amorphous As37Si8Se32B23; ML-r²SCAN+rVV10 (remark: a learned potential made the glass); modulus of elasticity in tension: 29.6 GPa
glassy Ta₀.₇₂Ti₀.₂₃Hf₀.₀₅Ox; ML-r²SCAN+rVV10 (remark: a learned potential made the glass); modulus of elasticity in tension: 98 GPa
glassy Ca₀.₆₃Ge₀.₂₈La₀.₀₉Ox; ML-r²SCAN+rVV10 (remark: a learned potential made the glass); modulus of elasticity in tension: 73 GPa
glassy Zr₀.₆₃Ba₀.₃₇Ox; ML-r²SCAN+rVV10 (remark: a learned potential made the glass); modulus of elasticity in tension: 78 GPa
non-crystalline W–Nb–Si (72 at.% W, 18 at.% Nb and 10 at.% Si); ML-r2SCAN meta-GGA (remark: a learned potential made the glass; the modulus is about 15% above a fully relaxed glass's); modulus of elasticity in tension: 209 GPa
amorphous Ti9Sb9Se82; ML-r²SCAN+rVV10 (remark: a learned potential made the glass); modulus of elasticity in tension: 16.5 GPa
glassy Si₀.₅₁₇C₀.₄₃₈N₀.₀₄₅:H (11 at.% H, mass density 2.048 g cm⁻³); ML-r²SCAN+rVV10 (remark: a learned potential made the glass); modulus of elasticity in tension: 128 GPa
glassy HfPbZrOx (Hf:Pb:Zr = 81:13:6); ML-r²SCAN+rVV10 (remark: a learned potential made the glass); modulus of elasticity in tension: 124 GPa
amorphous Si85Zr15 oxynitride with 50% N; ML-r²SCAN+rVV10 (remark: a learned potential made the glass); modulus of elasticity in tension: 152 GPa
glassy Si–C–O–H (61 at.% Si, 23 at.% C, 9 at.% O and 7 at.% H, mass density 2.242 g cm⁻³); ML-r²SCAN+rVV10 (remark: a learned potential made the glass); modulus of elasticity in tension: 119 GPa
amorphous Nb82Bi14Ti4 oxide; ML-r²SCAN+rVV10 (remark: a learned potential made the glass); modulus of elasticity in tension: 65 GPa
glassy Si₀.₅₇P₀.₂₁Zr₀.₁₅Ba₀.₀₇Ox; ML-r²SCAN+rVV10 (remark: a learned potential made the glass); modulus of elasticity in tension: 59 GPa
amorphous Si15Ge6Sb3Te76; ML-r²SCAN+rVV10 (remark: a learned potential made the glass); modulus of elasticity in tension: 17.9 GPa
glassy As–S (17 at.% As and 83 at.% S); ML-r²SCAN+rVV10 (remark: a learned potential made the glass); modulus of elasticity in tension: 10.9 GPa
glassy Ge–Sb–Se (37 at.% Ge, 20 at.% Sb and 43 at.% Se); ML-r²SCAN+rVV10 (remark: a learned potential made the glass); modulus of elasticity in tension: 30.0 GPa
glassy In–Ge–As–Se (9 at.% In, 13 at.% Ge, 22 at.% As and 56 at.% Se); ML-r²SCAN+rVV10 (remark: a learned potential made the glass); modulus of elasticity in tension: 20.2 GPa
amorphous Si93Ba7 oxynitride with 20% N; ML-r²SCAN+rVV10 (remark: a learned potential made the glass); modulus of elasticity in tension: 86 GPa
non-crystalline Ta–Si (94 at.% Ta and 6 at.% Si, mass density 2.413 g cm⁻³); ML-r²SCAN+rVV10 (remark: a learned potential made the glass); modulus of elasticity in tension: 162 GPa
amorphous Al53La47 oxide; ML-r²SCAN+rVV10 (remark: a learned potential made the glass); modulus of elasticity in tension: 95 GPa
glassy Si-B-Mg-Hf-O-N (cation ratio Si:B:Mg:Hf = 59:18:12:11, N/(N+O) = 0.48); ML-r²SCAN+rVV10 (remark: a learned potential made the glass); modulus of elasticity in tension: 134 GPa
glassy Ni–Te–Se (20 at.% Ni, 59 at.% Te and 21 at.% Se); ML-r²SCAN+rVV10 (remark: a learned potential made the glass); modulus of elasticity in tension: 22.9 GPa
glassy Zr₀.₅₁Ti₀.₂₈Bi₀.₂₁Ox; ML-r²SCAN+rVV10 (remark: a learned potential made the glass); modulus of elasticity in tension: 110 GPa
glassy Nb–Ge–S (17 at.% Nb, 25 at.% Ge and 58 at.% S); ML-r²SCAN+rVV10 (remark: a learned potential made the glass); modulus of elasticity in tension: 28.2 GPa
glassy Fe–P–N (66 at.% Fe, 26 at.% P and 8 at.% N); ML-r2SCAN meta-GGA (remark: a learned potential made the glass; the modulus is about 15% above a fully relaxed glass's); modulus of elasticity in tension: 149 GPa
glassy Al₀.₆₇Ge₀.₁₈B₀.₀₉Si₀.₀₆Ox; ML-r²SCAN+rVV10 (remark: a learned potential made the glass); modulus of elasticity in tension: 127 GPa
glassy Nb₀.₆₈W₀.₃₂Ox; ML-r²SCAN+rVV10 (remark: a learned potential made the glass); modulus of elasticity in tension: 46.5 GPa
glassy In₀.₅₄P₀.₂₄Sn₀.₂₂Ox; ML-r²SCAN+rVV10 (remark: a learned potential made the glass); modulus of elasticity in tension: 93 GPa
glassy Ge–Te–Se (19 at.% Ge, 40 at.% Te and 41 at.% Se); ML-r²SCAN+rVV10 (remark: a learned potential made the glass); modulus of elasticity in tension: 16.4 GPa
glassy Zn₀.₇₁Nb₀.₁₆Pb₀.₁₃Ox; ML-r²SCAN+rVV10 (remark: a learned potential made the glass); modulus of elasticity in tension: 70 GPa
amorphous Nb28As35S37; ML-r²SCAN+rVV10 (remark: a learned potential made the glass); modulus of elasticity in tension: 54 GPa
glassy Si₀.₃₇B₀.₂₈Ca₀.₂₂Al₀.₁₃Ox; ML-r²SCAN+rVV10 (remark: a learned potential made the glass); modulus of elasticity in tension: 62 GPa
amorphous P69Nb24Ga7; ML-r2SCAN meta-GGA (remark: a learned potential made the glass; the modulus is about 15% above a fully relaxed glass's); modulus of elasticity in tension: 104 GPa